Si0.9Ga0.1O1.95 in contact with GaN by ML-r2SCAN with hybrid band edges (remark: a learned potential made the glass; this method failed a lab check) -> CBO (barrier for electrons) 3.47 eV